Estimated by a model fitted to DFT

fluorite-type CaF2, migration of the Br interstitial, q = +1 by ML-predicted r²SCAN → migration barrier 1.1 eV
SiGe (F-43m), Se migration by the interstitial mechanism, ordered zinc-blende, charge -2 by estimated HSE06 → migration barrier 1.34 eV
rocksalt TiC, Pt–vacancy pair moving on the Ti sublattice by ML-predicted r²SCAN → migration barrier 5.06 eV
zincblende ZnS, migration of the Li interstitial, q = +1 by ML-r²SCAN → migration barrier 0.58 eV